Estimates for ideal, clean interfaces

With ML-r²SCAN+rVV10, we obtain for ThN (100) [Fm-3m]/MoO<sub>2</sub> (001) [P4<sub>2</sub>/mnm] a work of interfacial separation of 3.65 J/m2.
Calculations on PtGe<sub>2</sub> (110) [Pnnm]/NbSe<sub>2</sub> (0001) [P6<sub>3</sub>/mmc] with ML-r²SCAN+rVV10 yield a work of interfacial separation of 0.6 J/m2.
Calculations on CoGa (110) [Pm-3m]/Ag (100) [Fm-3m] with ML-r²SCAN+rVV10 yield a work of interfacial separation of 2.35 J/m2.
Calculations on LaPb<sub>3</sub> (110) [Pm-3m]/LaCu<sub>2</sub> (10-11) [P6/mmm] with ML-r²SCAN+rVV10 yield a work of interfacial separation of 1.62 J/m2.
With ML-r²SCAN+rVV10, we obtain for PbSe (100) [Fm-3m]/LaOS (201) [Cmce] a work of interfacial separation of 0.73 J/m2.
Calculations on Ca<sub>2</sub>Si (100) [Pnma]/SrCaSn (001) [Pnma] with ML-r²SCAN+rVV10 yield a work of interfacial separation of 1.01 J/m2.
Calculations on Cmcm ZrSi(001) on F-43m ScPdSb(110) with ML-r²SCAN+rVV10 (remark: this method failed a lab check: work of separation) yield a work of interfacial separation of 2.04 J/m2.
Calculations on AgBr (100) [Fm-3m]/CuI (100) [F-43m] with ML-r²SCAN+rVV10 yield a work of interfacial separation of 0.58 J/m2.
Calculations on the interface between Pb (111) and TiSi (210) with ML-r²SCAN+rVV10 (remark: this method has passed no lab check, and failed one on pairs that react) yield a work of separation (WoS) of 1.17 J/m2.
Calculations on YB<sub>12</sub> (110) [Fm-3m]/K<sub>2</sub>O (110) [Fm-3m] with ML-r²SCAN+rVV10 (remark: this method failed a lab check: work of separation) yield a work of interfacial separation of 2.33 J/m2.
With ML-r²SCAN+rVV10, we obtain for HfTe<sub>5</sub> (010) [Cmcm]/Al (110) [Fm-3m] a work of interfacial separation of 0.53 J/m2.
Calculations on Ti<sub>8</sub>Se<sub>3</sub> (001) [C2/m]/Co<sub>2</sub>FeAl (110) [Fm-3m] with ML-r²SCAN+rVV10 yield a work of interfacial separation of 3.47 J/m2.
Calculations on SrAl<sub>4</sub>O<sub>7</sub> (100) [C2/c]/BaCO<sub>3</sub> (100) [Pnma] with ML-r²SCAN+rVV10 yield a work of interfacial separation of 0.85 J/m2.
With ML-r²SCAN+rVV10, we obtain for ZnSb<sub>2</sub>O<sub>6</sub> (101) [P4<sub>2</sub>/mnm]/FeBO<sub>3</sub> (10-11) [R-3c] a work of interfacial separation of 1.62 J/m2.
Calculations on P4/nmm BaHCl(001) on Pmn21 AgCu2PS4(010) with ML-r²SCAN+rVV10 yield a work of interfacial separation of 0.32 J/m2.
Calculations on P-3m1 Nd2O3(01-11) on P63/mmc WSe2(0001) with ML-r²SCAN+rVV10 yield a work of interfacial separation of 0.36 J/m2.